{"compound": "YBi₁₅O₂₄", "space_group": "Pm, monoclinic", "method": "ML-r2SCAN", "ε∞ (r2SCAN)": 5.73}
{"compound": "Y₂O₂Te", "space_group": "I4/mmm, tetragonal", "method": "ML-r2SCAN", "ε∞ (r2SCAN)": 6.37}
{"compound": "Rb3La2PuS6", "space_group": "C2/m", "method": "ML-HSE06", "high-frequency relative permittivity": 4.21}
{"compound": "Zn₂GaSb₂TeAs", "space_group": "C222₁, orthorhombic", "method": "ML-r2SCAN", "ε∞ (r2SCAN)": 13.1}
{"compound": "Zn9CdTe6Se4", "space_group": "Cm", "method": "ML-HSE06", "high-frequency relative permittivity": 6.91}
{"compound": "La4Ga3N5O3", "space_group": "Pnnm", "method": "ML-r2SCAN", "ε∞ (r2SCAN)": 6.30}
{"compound": "K₄ZrTe₂MoO₁₂", "space_group": "C2, monoclinic", "method": "ML-r2SCAN", "ε∞ (r2SCAN)": 4.48}
{"compound": "AgHg₂GaTe₄", "space_group": "I-42m, tetragonal", "method": "ML-HSE06", "high-frequency relative permittivity": 10.6}
{"compound": "Sr2MnWO6", "space_group": "Fm-3m", "method": "ML-PBEsol+U", "high-frequency relative permittivity": 4.87}
{"compound": "K3VO2(SeO4)2", "space_group": "P21", "method": "ML-HSE06", "high-frequency relative permittivity": 2.47}
{"compound": "pyrite-type CoPS", "method": "ML-r2SCAN", "ε∞ (r2SCAN)": 16.6}
{"compound": "C₄H₄Li₂O₆", "space_group": "Pnma, orthorhombic", "method": "ML-r2SCAN0", "high-frequency relative permittivity": 2.31}
{"compound": "SnAs₃O₈", "space_group": "Cm, monoclinic", "method": "ML-HSE06", "high-frequency relative permittivity": 3.41}
{"compound": "Ge₂SiO₆", "space_group": "P4₂/mnm, tetragonal", "method": "ML-r2SCAN", "high-frequency relative permittivity": 3.74}
{"compound": "V7CdFe2GeS12", "space_group": "I-4m2", "method": "ML-HSE06, on the structure from r2SCANh", "ε∞ (HSE06)": 11.5}
{"compound": "P₄Se₃S₃", "space_group": "P-1, triclinic", "method": "ML-r2SCAN", "ε∞ (r2SCAN)": 6.55}
{"compound": "CaZrS₃", "space_group": "C2/m, monoclinic", "method": "ML-HSE06", "high-frequency relative permittivity": 6.20}
{"compound": "K₂SrNb₂O₇", "space_group": "Cm, monoclinic", "method": "ML-r2SCAN", "high-frequency relative permittivity": 4.22}
{"compound": "CaTm₂ZnO₅", "space_group": "Pnma, orthorhombic", "method": "ML-r2SCAN", "high-frequency relative permittivity": 4.04}
{"compound": "Lu₂Mg₅Ge₃O₁₄", "space_group": "Cmcm, orthorhombic", "method": "ML-r2SCAN", "ε∞ (r2SCAN)": 3.33}
{"compound": "Cs₂MgI₂Br₂", "space_group": "I4/mmm, tetragonal", "method": "ML-HSE06", "high-frequency relative permittivity": 3.11}
{"compound": "Ba₁₀O(PO₄)₆", "space_group": "P-6, hexagonal", "method": "ML-r2SCAN", "high-frequency relative permittivity": 2.93}
{"compound": "LiSiGeAs₃O₁₂", "space_group": "P-1, triclinic", "method": "ML-HSE06", "high-frequency relative permittivity": 2.99}
{"compound": "Li₃Gd₃TaAs₇O₂₆", "space_group": "P1, triclinic", "method": "ML-r2SCAN", "high-frequency relative permittivity": 3.22}